A fitted model's guesses for real and hypothetical materials (not simulated directly).

Calculations on K2B4O7 (P-1) with ML-DFT (r2SCAN) (remark: without LO-TO splitting) yield a top zone-centre optical mode of 1536 cm^-1.
Calculations on a-Al–Ge–P–O (19.3 at.% Al, 11.8 at.% Ge, 4.7 at.% P and 64.2 at.% O) with ML-DFT (r2SCAN) (remark: a learned potential made the glass) yield a static dielectric constant of 7.22.
Calculations on a-Al–Ta–Hf–Si–O (12.6 at.% Al, 7.8 at.% Ta, 6.8 at.% Hf, 6.8 at.% Si and 65.9 at.% O) with ML-r2SCAN+rVV10 (remark: a learned potential made the glass) yield a density of 5.55 g/cm^3.
With ML-DFT (r2SCAN), we obtain for KSrPO4 (Pnma) a high-frequency relative permittivity of 2.62.
With ML-r2SCAN+rVV10, we obtain for rhombohedral Ga2O3 (01-12) grown on cubic BeSe (110), coincidence cell 2 (remark: this method failed a lab check) an ideal work of separation (W_sep) of 1.34 J m⁻².
With ML-r2SCAN+rVV10, we obtain for monoclinic Pt5Se4 (001) grown on L12 Ni3Si (111) (remark: this method failed a lab check) an ideal work of separation (W_sep) of 2.16 J m⁻².
With ML-r2SCAN+rVV10 with HSE06 band edges, we obtain for cubic NaBr (100) on top of pyrochlore Ca2Ta2O7 (100) a valence band offset ΔEv (positive if lower in Ca2Ta2O7) of -1.22 eV.
Calculations on bilayer Nb3SiTe6 with ML-r2SCAN+rVV10 (remark: this method failed a lab check) yield a work of adhesion (Wad) of 0.360 J m⁻².
Calculations on the interface between W (110) and InTaO4 (−111) with ML-r2SCAN+rVV10 with HSE06 band edges yield an electron Schottky barrier of 1.62 eV.
With ML-r2SCAN+rVV10, we obtain for a-SiNTe (atomic ratio Si:N:Te = 2:6:92, ρ = 2.926 g/cm³) (remark: a learned potential made the glass) a formation energy of 0.35 eV per atom.
With ML-DFT (r2SCAN), we obtain for the (0 1 0) face of Cr10Al3Ge3 (Fmm2) a γ_surf of 1.56 J m⁻².
With ML-DFT (r2SCAN), we obtain for TiSn7O16 (C2) an estimated band gap Eg of 2.25 eV.